GaIrNiHf (I4̄m2, no. 119) by ML-r2SCAN meta-GGA → estimated band gap 0.00 eV
amorphous HfScOx (Hf:Sc = 66:34) by ML-r2SCAN+rVV10 (remark: a learned potential made the glass) → density (d) 7.83 g cm⁻³
CaAg3Ga2 (Cmmm), (100) surface by ML-r2SCAN meta-GGA → WF 3.99 eV
ZnNa₂GeTe₄(210) surface (Pmn2₁, no. 31) by ML-r2SCAN meta-GGA → VBM depth below vacuum 5.07 eV
junction between SrZrO₃ and LaLu₀.₅Sc₀.₅O₃, coherently strained to (001)-oriented PbHf₀.₇₅Sn₀.₂₅O₃ by an ML model of a dielectric-dependent hybrid + SOC (remark: this method failed a lab check) → CBO (LaSc₀.₅Lu₀.₅O₃ relative to SrZrO₃) 1.12 eV
TiAl (101)/ScB₂ (101̄1) (aluminium diboride type) by ML-r2SCAN+rVV10 (remark: this method failed a lab check) → interfacial cleavage energy 3.21 J m-2
amorphous SiLaZrTiOx (Si:La:Zr:Ti = 67:14:13:6) by ML-r2SCAN meta-GGA (remark: a learned potential made the glass) → formation energy per atom -3.12 eV/atom
TaNdO₄ (P2, no. 3), zirconium substituting for neodymium by ML-HSE06 hybrid DFT (remark: further charges may be stable; 4f levels left out) → (1+/0) donor level above the valence band 4.76 eV
In₅Zn₅SbAs₄S₅ (Cm, no. 8), carriers: holes by ML-HSE06 with spin-orbit coupling where it matters, averaged at 300 K, over all directions → ⟨mh*⟩ (HSE06) 0.311 m0
Mg₄CuO₅(120) surface (Pnnm, no. 58) by ML-r2SCAN+U → γ_surf 1.08 J m-2
Ti on 4H-SiC(000-1) by ML-r2SCAN meta-GGA → interfacial energy -1.45 J m-2
amorphous Zn52Sb35In13 oxide by ML-r2SCAN+rVV10 (remark: a learned potential made the glass) → density (d) 6.06 g cm⁻³
orthorhombic Sc₂Se₃ (001)/tetragonal Zr₃GeO₈ (001) junction by ML-r2SCAN+rVV10 (remark: this method failed a lab check) → work of separation (WoS) 1.11 J m-2
amorphous As8Si11Se81 by ML-r2SCAN+D3 (remark: a learned potential made the glass) → estimated bandgap energy with band tails omitted 1.77 eV
La (P6₃/mmc, no. 194), dilute W impurity by ML-r2SCAN meta-GGA → ΔH_sol (elemental solute reference) 1.89 eV
rocksaline MgMoN₂ (101̄0)/orthorhombic Sr₂PdO₃ (101) by ML-r2SCAN+rVV10 with HSE06 band edges → VBO (MgMoN₂ relative to Sr₂PdO₃) 1.94 eV
Zr3MoN6 (Cmc21), neutral N vacancy, N-rich by ML-r2SCAN meta-GGA → formation energy 2.41 eV
YbLuPtSe4 (P4/mmm) by ML-HSE06 hybrid DFT → estimated band gap 0.00 eV
cubic TiN (100)/TiSi₂ (010) (Cmcm) junction by ML-r2SCAN+rVV10 (remark: this method failed a lab check) → work of separation (WoS) 2.06 J m-2
Sn (100)/Ta₂O₅ (110) (B-type pentoxide type) by ML-r2SCAN+rVV10 with HSE06 band edges → barrier height ΦBn 1.68 eV
ZnMn₃Y₂N₃ (Immm, no. 71) by ML-r2SCAN meta-GGA → formation enthalpy -0.96 eV/atom
Ca₉Ge₄O (I4/m, no. 87), at 300 K by ML-r2SCAN meta-GGA → phonon thermal conductivity of the isotopically pure crystal 1.48 W/m·K
Ir (001)/Sc₂Si₂O₇ (110) (thortveitite type) by ML-r2SCAN+rVV10 with HSE06 band edges → barrier height ΦBn 2.47 eV
Ba₄GeP₄ (P4₂/nmc, no. 137), potassium substituting for barium by ML-r2SCAN with HSE06 band edges (remark: further charges may be stable) → (0/1-) acceptor level above the valence band 0.12 eV